Compound & Symmetry & System & Method & Remark & Result \\
\hline
Ac$_{2}$SrGeSe$_{2}$ & Pmmn & (107) surface plane & ML-r2SCAN+rVV10 & - & vacuum work function 2.94 eV \\
Mo(110)/C54-structured TiSi$_{2}$(010) interface & - & - & ML-r2SCAN+rVV10 & this method failed a lab check & W$_{sep}$ 4.31 J/m² \\